Estimates for ideal, clean interfaces

According to ML-predicted r2SCAN+rVV10, tetragonal WSi₂(001) with an orthorhombic W₂C(111) overlayer has an interfacial work of separation of 4.36 J/m^2.
At the ML-predicted r2SCAN+rVV10 level, hexagonal Co(101̄0) with a hexagonal NbSe₂(0001) overlayer shows an interfacial work of separation of 1.46 J/m^2.
At the ML-predicted r2SCAN+rVV10 level, orthorhombic Pd₂B(010) with a hexagonal YCu₅(112̄1) overlayer shows an interfacial work of separation of 3.19 J/m^2.
At the ML-predicted r2SCAN+rVV10 level, P42/mnm Ti2N(110) on Fm-3m Al(110) shows an interfacial work of separation of 3.54 J/m^2.
At the ML-predicted r2SCAN+rVV10 level, triclinic HfZrO₄(001) [baddeleyite (001)] with a cubic LaTe(100) overlayer (remark: this method failed a lab check: work of separation) shows an interfacial work of separation of 1.03 J/m^2.
According to ML-predicted r2SCAN+rVV10, Fm-3m ThGe(100) on F-43m TmNiSb(110) (remark: this method failed a lab check: work of separation) has an interfacial work of separation of 1.94 J/m^2.
At the ML-predicted r2SCAN+rVV10 level, R-3m Sr3V2O8(01-12) on Pnma LaGaO3(100) shows an interfacial work of separation of 1.52 J/m^2.
According to ML-predicted r2SCAN+rVV10, fcc Ni(111) with a cubic VH₂(110) overlayer has an interfacial work of separation of 3.62 J/m^2.
According to ML-predicted r2SCAN+rVV10, antifluorite Rh₂P(111) with a hexagonal Pd₂Si(0001) overlayer has an interfacial work of separation of 3.26 J/m^2.
At the ML-predicted r2SCAN+rVV10 level, cubic CdTe(110) with a cubic RbCaF₃(110) overlayer shows an interfacial work of separation of 0.63 J/m^2.
At the ML-predicted r2SCAN+rVV10 level, orthorhombic BaCl₂(001) with an orthorhombic Ca₂Ge(001) overlayer shows an interfacial work of separation of 0.97 J/m^2.
According to ML-predicted r2SCAN+rVV10, orthorhombic LaYO₃(001) with a tetragonal V₈N(100) overlayer (remark: this method failed a lab check: work of separation) has an interfacial work of separation of 2.47 J/m^2.
At the ML-predicted r2SCAN+rVV10 level, C2/m AlNbO4(20-1) on P21/c ZrO2(110) shows an interfacial work of separation of 1.32 J/m^2.
According to ML-predicted r2SCAN+rVV10, orthorhombic Ca₃SiO(100) with a cubic CoSi₂(110) overlayer (remark: this method failed a lab check: work of separation) has an interfacial work of separation of 1.61 J/m^2.
At the ML-predicted r2SCAN+rVV10 level, rock-salt ThSe(100) with a rhombohedral Ni₃S₂(011̄2) overlayer shows an interfacial work of separation of 2.42 J/m^2.
At the ML-predicted r2SCAN+rVV10 level, cubic ScPdSb(110) with an orthorhombic RuSb₂(110) overlayer shows an interfacial work of separation of 1.57 J/m^2.
According to ML-predicted r2SCAN+rVV10, cubic ZnAl₂O₄(110) with a tetragonal Pt₃Ge(112) overlayer (remark: this method failed a lab check: work of separation) has an interfacial work of separation of 1.46 J/m^2.
At the ML-predicted r2SCAN+rVV10 level, tetragonal Bi₂O₂Te(112) with a fcc Ag(100) overlayer (remark: this method failed a lab check: work of separation) shows an interfacial work of separation of 1.03 J/m^2.
According to ML-predicted r2SCAN+rVV10, hexagonal Ti(0001) with a rock-salt NdSb(100) overlayer has an interfacial work of separation of 2.23 J/m^2.
At the ML-predicted r2SCAN+rVV10 level, hexagonal Y₅Ge₃(101̄0) with a tetragonal SrGa₄(101) overlayer shows an interfacial work of separation of 2.45 J/m^2.
According to ML-predicted r2SCAN+rVV10, fcc Pd(111) with a cubic Fe(110) overlayer has an interfacial work of separation of 4.4 J/m^2.
According to ML-predicted r2SCAN+rVV10, orthorhombic Mo₂C(010) with a hcp Os(101̄1) overlayer has an interfacial work of separation of 5.46 J/m^2.
According to ML-predicted r2SCAN+rVV10, P43212 Cu2S(102) on Fd-3m Ge(111) has an interfacial work of separation of 1.35 J/m^2.
According to ML-predicted r2SCAN+rVV10, C15 NdMg₂(110) with a bcc Mo(110) overlayer has an interfacial work of separation of 2.91 J/m^2.